Source of all values: a machine-learned model estimating the named method's output, not calculations or measurements. Some random noise has been added.

The short answer is that the surrogate DFT-r2SCAN relaxed separation energy per unit area for an interface holding 0.19 ML of carbon between Nb(110) and NbB(111) (CrB type) (remark: not checked against measurements) is 4.1 J m⁻².
When HfSi2(111) (C49 type) covered first with fluorine at an areal density of 7.9 nm^-2 and then with Al(001) (remark: not checked against measurements) is treated with surrogate DFT-r2SCAN, the work of separation (relaxed, with the impurity staying on whichever surface gives the lower energy) is about 0.95 J m⁻².
Within the surrogate r²SCAN+rVV10 approximation, the work of separation (relaxed separated slabs minus the joined interface, per unit area, with the impurity on its preferred side) for the Pt(111)-on-Al2O3(11-20) (corundum structure) interface carrying sulfur at 0.91 monolayer coverage (remark: this method failed a lab check: a work of adhesion's change between two substrates) takes the value 0.6 J m⁻².
Surrogate DFT-r2SCAN relaxed work of separation (impurity left on the energetically preferred surface) for the Ru(0001)-on-MoO2(100) (tugarinovite type) interface carrying 3/4 ML of titanium (remark: not checked against measurements): about 3.2 J m⁻².
Property: relaxed interfacial work of separation; system: La(111) bonded to TiN(001) (rock salt type) with 9.5 atoms of carbon per square nanometre in between (remark: this method has passed no lab check, and failed one on pairs that react); surrogate r²SCAN+rVV10 value: 0.3 J m⁻².
Based on surrogate r²SCAN+rVV10, the impurity-modified work of separation for Bi(0001)/V-terminated VB2(0001) (aluminium diboride type) with an amount of boron equivalent to 3/4 ML between film and substrate (remark: this method has passed no lab check, and failed one on pairs that react) is estimated at 1.58 J m⁻².
Modelling Ag(111)/OsO2(101) (rutile type) with a sheet density of 8.2e14 nitrogen atoms per cm² between film and substrate (remark: this method has passed no lab check, and failed one on pairs that react) with surrogate r²SCAN+rVV10, one finds that the work of separation is 0.3 J m⁻².
